# Predictions of a model fitted to DFT for known or invented materials

compound  space group  theory  result
Ta3Ru23WAu7  P4/nmm, #129  ML-r2SCAN  Fermi-level spin polarization magnitude 1.5 %
ScMg2ZrAg2Au2  P-4m2, #115  ML-r2SCAN  universal anisotropy index A^U 1.40
Sr3MgGa2  P4/mmm, #123  ML-r2SCAN+rVV10  K/G 1.51
Ti4GeC3  P63/mmc  ML-r2SCAN  universal anisotropy index A^U 0.0189